Estimated by a model fitted to DFT

R-3m Bi(01-12) on Pm-3m ZrRh3(110) was studied in ML-predicted r2SCAN+rVV10, where its ideal work of separation (W_sep) equals 2.95 J/m².
the hexagonal close-packed Lu(10-10)/hexagonal NbSe2(0001) interface was studied in ML-predicted r2SCAN+rVV10, where its ideal work of separation (W_sep) equals 2.87 J/m².